{"compound": "BaZr(CN2)Br2", "space_group": "Cm", "method": "ML-r2SCAN shifted to the HSE06 gap", "refractive index at 589 nm": 2.16}
{"compound": "Ti6BeBi4Sb4As2Pd8", "space_group": "I-4, #82", "method": "ML-r2SCAN shifted to the HSE06 gap", "refractive index at 589 nm": 5.10}
{"compound": "Li7N2At", "space_group": "R3m, #160", "method": "ML-r2SCAN shifted to the HSE06 gap", "refractive index at 589 nm": 2.37}
{"compound": "Rb3SnGe2Sb3Te9", "space_group": "Pna2_1, #33", "method": "ML-r2SCAN+rVV10 shifted to the HSE06 gap", "refractive index at 589 nm": 4.44}
{"compound": "C6H6N2O5", "space_group": "P2_1, #4", "method": "ML-r2SCAN shifted to the HSE06 gap", "refractive index at 589 nm": 1.84}
{"compound": "Ni2CoV3(AsO4)6", "space_group": "P1, #1", "method": "ML-r2SCAN+U shifted to the HSE06 gap", "refractive index at 589 nm": 2.16}
{"compound": "Fr5AgBi2", "space_group": "R-3m, #166", "method": "ML-r2SCAN+rVV10 shifted to the HSE06 gap", "refractive index at 589 nm": 3.56}
{"compound": "Rb4Ga2Te2Se3", "space_group": "Cm", "method": "ML-r2SCAN+rVV10 shifted to the HSE06 gap", "refractive index at 589 nm": 2.30}
{"compound": "Bi2AlS4Cl", "space_group": "C2/m", "method": "ML-r2SCAN+rVV10 shifted to the HSE06 gap", "refractive index at 589 nm": 3.10}
{"compound": "Pt2C4N2H4SCl2", "space_group": "P-1", "method": "ML-r2SCAN+rVV10 shifted to the HSE06 gap", "refractive index at 589 nm": 2.21}
{"compound": "K2GeIBrCl2", "space_group": "I4mm, #107", "method": "ML-r2SCAN+rVV10 shifted to the HSE06 gap", "refractive index at 589 nm": 2.33}
{"compound": "LiAgSiS3", "space_group": "C222_1, #20", "method": "ML-r2SCAN+rVV10 shifted to the HSE06 gap", "refractive index at 589 nm": 2.33}
{"compound": "Ba6P3N", "space_group": "R-3, #148", "method": "ML-r2SCAN+rVV10 shifted to the HSE06 gap", "refractive index at 589 nm": 3.18}
{"compound": "RhNpO4(OH)2", "space_group": "P1, #1", "method": "ML-r2SCAN shifted to the HSE06 gap", "refractive index at 589 nm": 3.06}
{"compound": "K2AcNpO6", "space_group": "P2_1/c, #14", "method": "ML-r2SCAN shifted to the HSE06 gap+SOC", "refractive index at 589 nm": 2.01}
{"compound": "BiIn2AlTe6", "space_group": "C2/c", "method": "ML-r2SCAN+rVV10 shifted to the HSE06 gap", "refractive index at 589 nm": 4.02}
{"compound": "BeP2 (beryllium diphosphide)", "space_group": "C2/c, #15", "method": "ML-r2SCAN shifted to the HSE06 gap", "refractive index at 589 nm": 3.28}
{"compound": "Ba4PuScZnCoO12", "space_group": "P-4m2, #115", "method": "ML-r2SCAN+U shifted to the HSE06 gap", "refractive index at 589 nm": 2.56}
{"compound": "CdSr2S3", "space_group": "Immm", "method": "ML-r2SCAN shifted to the HSE06 gap+SOC", "refractive index at 589 nm": 2.38}
{"compound": "SnCoSi4O10", "space_group": "Ccce, #68", "method": "ML-r2SCAN+U shifted to the HSE06 gap", "refractive index at 589 nm": 1.69}
{"compound": "UO3", "space_group": "Pbcn", "method": "ML-r2SCAN shifted to the HSE06 gap", "refractive index at 589 nm": 2.25}
{"compound": "TlAs2IO8", "space_group": "C2/m, #12", "method": "ML-r2SCAN shifted to the HSE06 gap+SOC", "refractive index at 589 nm": 2.10}
{"compound": "CaTh(PO4)2", "space_group": "Pnma", "method": "ML-r2SCAN shifted to the HSE06 gap", "refractive index at 589 nm": 1.74}
{"compound": "K2GeTeO6", "space_group": "R3, #146", "method": "ML-r2SCAN shifted to the HSE06 gap", "refractive index at 589 nm": 1.77}
{"compound": "K2SrThSe4", "space_group": "P2/m, #10", "method": "ML-r2SCAN+rVV10 shifted to the HSE06 gap", "refractive index at 589 nm": 2.32}
{"compound": "CaCoTeO4", "space_group": "Imma, #74", "method": "ML-r2SCAN+U shifted to the HSE06 gap", "refractive index at 589 nm": 2.06}
{"compound": "HgZn3Se4", "space_group": "Pmn21", "method": "ML-r2SCAN shifted to the HSE06 gap", "refractive index at 589 nm": 2.87}
{"compound": "BaMg2Ta4O13", "space_group": "P2_1/c, #14", "method": "ML-r2SCAN shifted to the HSE06 gap", "refractive index at 589 nm": 2.08}
{"compound": "stillwellite-type LaSiBO5", "space_group": "P3_1, #144", "method": "ML-r2SCAN shifted to the HSE06 gap", "refractive index at 589 nm": 1.76}
{"compound": "RbInSO4", "space_group": "P31c, #159", "method": "ML-r2SCAN shifted to the HSE06 gap", "refractive index at 589 nm": 1.70}
{"compound": "Ag2TiO3", "space_group": "P21/c", "method": "ML-r2SCAN shifted to the HSE06 gap", "refractive index at 589 nm": 2.52}
{"compound": "Cs2InAsTe", "space_group": "Ima2", "method": "ML-r2SCAN+rVV10 shifted to the HSE06 gap", "refractive index at 589 nm": 2.79}